Predictions of a model fitted to DFT

1. In7Pt in R-3m: ML-r2SCAN interband ε2 (0.5 eV) 121